# Machine-learning estimates for known or invented materials (not calculations)

At the ML-DFT-r2SCAN level, the (010) face of As₃InS₁₂Sc₂ (Imma) shows an ionization potential of 6.39 eV.
At the ML-r2SCAN+U level, the (011) face of double perovskite MnNiO₆Tb₂ (remark: 4f levels left out) shows an ionization potential of 5.17 eV.
At the ML-r2SCAN+rVV10 level, the (023) surface of Fr2FeP2 (Cmcm) shows an ionization potential of 1.65 eV.
According to ML-DFT-r2SCAN, the (0001) face of CsIO₆Ti (P312) has an ionization potential of 5.20 eV.
According to ML-r2SCAN+U, the (001) face of copper nickel oxide (CuNi₃O₄) (P4₁22) has an ionization potential of 4.85 eV.
According to ML-r2SCAN+rVV10, the (100) surface of Mg6MnSe8 (Fm-3m) has an ionization potential of 5.54 eV.
According to ML-DFT-r2SCAN, the (010) face of ordered Zr₀.₂₅Hf₀.₇₅O₂ (Pmn2₁) has an ionization potential of 7.74 eV.
According to ML-DFT-r2SCAN, the (001) face of H₂O₃PSeTl (Cm) has an ionization potential of 5.69 eV.
According to ML-DFT-r2SCAN, the (011̄) face of ordered Mg₀.₂₅Hg₀.₇₅O (P1̄) has an ionization potential of 6.00 eV.
At the ML-DFT-r2SCAN level, the (010) surface of SrAu2SnSe4 (I222) shows an ionization potential of 5.99 eV.
According to ML-DFT-r2SCAN, the (111̄) face of ordered Mg₀.₅Hg₀.₅O (P2₁/c) has an ionization potential of 5.91 eV.
According to ML-DFT-r2SCAN, the (112) face of AgK₂SSeTl (P2₁/m) has an ionization potential of 3.76 eV.
At the ML-r2SCAN+U level, the (100) face of nickel magnesium oxide (NiMg₄O₅) (C2/m) shows an ionization potential of 5.08 eV.
At the ML-r2SCAN+rVV10 level, the (001) face of AsLaSr₄Te₄ (I4/m) shows an ionization potential of 4.23 eV.
According to ML-r2SCAN+U, the (211̄) face of strontium manganese oxide (Sr₇Mn₄O₁₃) (P2₁/c) has an ionization potential of 3.41 eV.
According to ML-r2SCAN+rVV10, the (110) face of MoO₅P (Pnma) has an ionization potential of 7.05 eV.
According to ML-r2SCAN+rVV10, the (001) surface of Rb2Bi2As2O (C2/m) has an ionization potential of 3.45 eV.
At the ML-DFT-r2SCAN level, the (112̄0) face of radium calcium oxide (RaCa₂O₃) (P3̄m1) shows an ionization potential of 3.46 eV.
According to ML-DFT-r2SCAN, the (110) surface of Ta3Mn2Ga3O14 (C2/c) has an ionization potential of 5.34 eV.
At the ML-DFT-r2SCAN level, the (001) face of AsB₄N₃ (Pmn2₁) shows an ionization potential of 5.39 eV.
According to ML-DFT-r2SCAN, the (110) face of Be₂InPS₂ (Imm2) has an ionization potential of 6.02 eV.
According to ML-r2SCAN+U, the (011̄2) face of tantalum molybdenum fluoride (TaMoF₆) (R3̄) has an ionization potential of 5.14 eV.
According to ML-r2SCAN+D4, the (102) surface of La5Ti3Bi3Se6O12 (P4/nmm) has an ionization potential of 4.40 eV.
According to ML-DFT-r2SCAN, the (201̄) face of bismuth(III) sulfate (Bi₂(SO₄)₃) (C2/c) has an ionization potential of 8.22 eV.